Machine-learning estimates, not calculations

{"compound": "P63/mmc Mg(10-11) on Pm-3m VRh3(100)", "method": "ML-r²SCAN+rVV10", "work of separation [J/m²]": 3.2}
{"compound": "tetragonal PdHg(110) grown on orthorhombic Cu₃Sn(001)", "method": "ML-r²SCAN+rVV10", "work of separation [J/m²]": 1.9}
{"compound": "orthorhombic YSi(010) grown on trigonal Ag₂F(011̄1)", "method": "ML-r²SCAN+rVV10", "work of separation [J/m²]": 2.6}
{"compound": "C2/c Nb2O5(100) on Pnnm CaCl2(110)", "method": "ML-r²SCAN+rVV10", "work of separation [J/m²]": 0.6}
{"compound": "cubic Pd₃Sn(111) grown on cubic C(111)", "method": "ML-r²SCAN+rVV10", "remark": "this method failed a lab check: work of separation", "work of separation [J/m²]": 3.8}
{"compound": "I41/amd TaBO4(110) on Pmc21 AlGaN2(010) [wurtzite (10-10)]", "method": "ML-r²SCAN+rVV10", "work of separation [J/m²]": 1}
{"compound": "Pa-3 PdAs2(100) on P-4m2 InGaSb2(112) [zincblende (110)]", "method": "ML-r²SCAN+rVV10", "remark": "this method failed a lab check: work of separation", "work of separation [J/m²]": 1.1}
{"compound": "cubic LaPd₃(110) grown on orthorhombic AuSn₄(001)", "method": "ML-r²SCAN+rVV10", "work of separation [J/m²]": 2.5}
{"compound": "cubic LaSn₃(100) grown on tetragonal Ba₃In₂O₆(001)", "method": "ML-r²SCAN+rVV10", "remark": "this method failed a lab check: work of separation", "work of separation [J/m²]": 1.1}
{"compound": "body-centered cubic Mo(100) grown on tetragonal AcOCl(001)", "method": "ML-r²SCAN+rVV10", "remark": "this method failed a lab check: work of separation", "work of separation [J/m²]": 0.9}
{"compound": "trigonal CaI₂(0001) grown on orthorhombic CsS(010)", "method": "ML-r²SCAN+rVV10", "work of separation [J/m²]": 0.2}
{"compound": "I4/mcm Ta2Si(112) on Pnma CoB(001)", "method": "ML-r²SCAN+rVV10", "work of separation [J/m²]": 5.3}
{"compound": "P21/c Pt5Se4(001) on Fd-3m Ge(110)", "method": "ML-r²SCAN+rVV10", "remark": "this method failed a lab check: work of separation", "work of separation [J/m²]": 1.2}
{"compound": "monoclinic YTaO₄(010) grown on monoclinic B₄C(010)", "method": "ML-r²SCAN+rVV10", "work of separation [J/m²]": 1.7}
{"compound": "Fm-3m Al(100) on P63/mmc InSe(0001)", "method": "ML-r²SCAN+rVV10", "remark": "this method failed a lab check: work of separation", "work of separation [J/m²]": 0.3}
{"compound": "tetragonal Ti₂N(111) grown on CuAu-type NbIr(110)", "method": "ML-r²SCAN+rVV10", "work of separation [J/m²]": 5.1}
{"compound": "NaCl-type PaAs(100) grown on tetragonal Ti₄O₅(001)", "method": "ML-r²SCAN+rVV10", "work of separation [J/m²]": 1.8}
{"compound": "P-3m1 Ti2O(10-10) on P6/mmm ScB2(11-20)", "method": "ML-r²SCAN+rVV10", "work of separation [J/m²]": 4.1}
{"compound": "Pnma Ru2Si(001) on Fm-3m NdN(100)", "method": "ML-r²SCAN+rVV10", "remark": "this method failed a lab check: work of separation", "work of separation [J/m²]": 2.3}
{"compound": "Pm-3m TmAu(100) on Pnnm CaCl2(010)", "method": "ML-r²SCAN+rVV10", "remark": "this method failed a lab check: work of separation", "work of separation [J/m²]": 0.7}
{"compound": "B1 CdO(100) grown on hexagonal BaNiO₃(112̄0)", "method": "ML-r²SCAN+rVV10", "work of separation [J/m²]": 1}
{"compound": "film of CuAu(101) on LiCl(110)", "method": "ML-r²SCAN+rVV10", "remark": "this method failed a lab check: a work of adhesion's change between two substrates", "work of separation [J/m²]": 0.5}
{"compound": "hexagonal Pt₂Ge(101̄0) grown on cubic AuZn(110)", "method": "ML-r²SCAN+rVV10", "work of separation [J/m²]": 2.7}
{"compound": "monoclinic VS₄(111̄) grown on cubic InSb(111)A", "method": "ML-r²SCAN+rVV10", "work of separation [J/m²]": 0.4}
{"compound": "cubic PtAl(110) grown on cubic CsCl(110)", "method": "ML-r²SCAN+rVV10", "remark": "this method failed a lab check: work of separation", "work of separation [J/m²]": 0.6}
{"compound": "film of Sn(100) on CdF₂(110)", "method": "ML-r²SCAN+rVV10", "remark": "this method failed a lab check: a work of adhesion's change between two substrates", "work of separation [J/m²]": 0.7}
{"compound": "film of Ag(111) on MgTiO₃(101̄4)", "method": "ML-r²SCAN+rVV10", "remark": "this method failed a lab check: a work of adhesion's change between two substrates", "work of separation [J/m²]": 0.7}
{"compound": "orthorhombic PdSi(101) grown on cubic Mo₃Si(100)", "method": "ML-r²SCAN+rVV10", "work of separation [J/m²]": 3.8}
{"compound": "Fm-3m ZrO2(111) on Pnma CuSbS2(001)", "method": "ML-r²SCAN+rVV10", "work of separation [J/m²]": 0.7}
{"compound": "F-43m CuBr(100) on P-43m Cu3TaSe4(100)", "method": "ML-r²SCAN+rVV10", "work of separation [J/m²]": 0.7}
{"compound": "cubic Nb₃Ge(100) grown on β-Co(111)", "method": "ML-r²SCAN+rVV10", "work of separation [J/m²]": 3.8}
{"compound": "orthorhombic HfTe₅(021) grown on orthorhombic Ag₃Sn(100)", "method": "ML-r²SCAN+rVV10", "work of separation [J/m²]": 0.7}